rhombohedral polonium(IV) oxide in R-3m by ML-r²SCAN with spin–orbit coupling => valence spin splitting 0.00 meV
monoclinic Tl2InCsBr4 in P2/m by ML-r²SCAN with spin–orbit coupling => valence spin splitting 0.00 meV
orthorhombic Nb3O7F in Pnma by ML-r²SCAN with spin–orbit coupling => valence spin splitting 0.00 meV
triclinic NaZr12Br25 in P-1 by ML-r²SCAN with spin–orbit coupling => valence spin splitting 0.00 meV
orthorhombic La3GaSe6 in Cmc2_1 by ML-r²SCAN with spin–orbit coupling => valence spin splitting 0.08 meV
tetragonal LiCd2InS5 in I-42m by ML-r²SCAN with spin–orbit coupling => valence spin splitting 0.03 meV
monoclinic K3LuBi2S6 in C2/m by ML-r²SCAN with spin–orbit coupling => valence spin splitting 0.00 meV
C5H6AgN3O2 in Fdd2 by ML-r²SCAN with spin–orbit coupling => valence spin splitting 0.05 meV
triclinic C15H10N2OS in P-1 by ML-r²SCAN with spin–orbit coupling => valence spin splitting 0.00 meV
monoclinic CsKTl2Br4 in P2/m by ML-r²SCAN with spin–orbit coupling => valence spin splitting 0.00 meV
Zn3Te2Se in Cc by ML-r²SCAN with spin–orbit coupling => valence spin splitting 0.00 meV
orthorhombic Na6Tl4C5O15 in P2_12_12_1 by ML-r²SCAN with spin–orbit coupling => valence spin splitting 1.00 meV
monoclinic RuO2(TeO3) in P2_1/c by ML-r²SCAN with spin–orbit coupling => valence spin splitting 0.00 meV
Tl3Sr2NpSe6 in C2/m by ML-r²SCAN with spin–orbit coupling => valence spin splitting 0.00 meV
cubic Zn6Si5O16 in I-43m by ML-r²SCAN with spin–orbit coupling => valence spin splitting 0.01 meV
Ba2Si7CN12 in P63/mmc by ML-r²SCAN with spin–orbit coupling => valence spin splitting 0.00 meV